1. YbNdThPPt (P4̄m2): ML-DFT (r2SCAN) plasma frequency 2.19 eV